Output of a DFT surrogate.

[ML-DFT (r2SCAN)] Ru4LuB4 [No. 142]: intrinsic resistivity at 300 K = 155 μΩ·cm
[ML-DFT (r2SCAN)] Ga8Ce9La2CaN4 [No. 44]: intrinsic resistivity at 300 K = 182 μΩ·cm